Surrogate-model predictions

| crystal | space group | system | theory | remark | result |
|---|---|---|---|---|---|
| β-Si3N4 | - | K on the Si site paired with an extra, interstitial Na atom | ML-HSE06 | shallow levels aren't counted | thermodynamic charge transition level (+2/+1) from the valence band 0.25 eV |
| monoclinic HfO2 | - | N substituting O and migrating via a O vacancy in charge state -1 | estimated r2SCAN | - | rate-limiting migration barrier 3.05 eV |
| 4H-SiC | P63mc | complex of a B_Si substitution and Te in place of one Si atom | ML-predicted HSE06 | - | binding energy (attraction positive) for B_Si(-1) + Te_Si(+2) → B_Si–Te_Si(+1) 1.1 eV |
| theta-Al2O3 | - | substitutional Be on the Al site next to an interstitial Na atom | ML-predicted HSE06 | shallow levels aren't counted | ε(+1/0) − E_V 0.42 eV |
| diamond cubic Si | Fd-3m | Ge_Si-Y_Si complex | ML-estimated HSE06 | - | charge-conserving binding energy for Ge_Si(0) + Y_Si(+1) → Ge_Si–Y_Si(+1) 0.26 eV |
| cubic BN | - | interstitial Li atom next to a vacancy on the B sublattice | ML-estimated HSE06 | shallow levels aren't counted | ε(-1/-2) referenced to the valence band edge 2.59 eV |
| beta-Ga2O3 | C2/m | Na on Ga's site next to Sr on Ga's site | ML-HSE06 | - | binding energy (positive if they attract) (between neutral defects) 1.19 eV |
| ZnS | F-43m | Sr on interstitial sites, q = +2, zinc-blende | ML-predicted r2SCAN | - | rate-limiting migration barrier 1.25 eV |
| wurtzite AlN | - | S substituting for N adjacent to Mn substituting for Al | ML-estimated HSE06 | shallow levels aren't counted | 0/-1 thermodynamic level (from VBM) 5.4 eV |
| monoclinic ZrO2 | P21/c | C_Zr-V_Zr complex | estimated HSE06 | shallow levels aren't counted | transition level above valence band (0/-1) 1.8 eV |